Estimated by a model fitted to DFT

| Formula | Method | Remark | Work per unit area to separate the interface into two free surfaces [J m⁻²] |
|---|---|---|---|
| cubic Na2Se (111) covered by orthorhombic Cu2SnTe3 (101) | ML-estimated r2SCAN+rVV10 | this method failed a lab check: work of separation | 0.3 |
| α-B6O (01-12) covered by cubic LaMg (110) | ML-estimated r2SCAN+rVV10 | this method failed a lab check: work of separation | 3.4 |
| hexagonal BaNiO3 (11-20) covered by cubic RuSi (100) | ML-estimated r2SCAN+rVV10 | - | 1.8 |
| antifluorite Na2O (111) covered by tetragonal Ga2Te5 (100) | ML-estimated r2SCAN+rVV10 | - | 0.3 |
| orthorhombic HfSi2 (021) covered by monoclinic Ni3Sn4 (001) | ML-estimated r2SCAN+rVV10 | - | 2 |
| orthorhombic LaScO3 (001) covered by orthorhombic perovskite KNbO3 (010) | ML-estimated r2SCAN+rVV10 | - | 2.7 |
| cubic ZrOS (110) covered by cubic CoAl (110) | ML-estimated r2SCAN+rVV10 | this method failed a lab check: work of separation | 1.7 |
| tetragonal Y2BiO2 (001) covered by hexagonal HfB2 (11-20) | ML-estimated r2SCAN+rVV10 | - | 2.7 |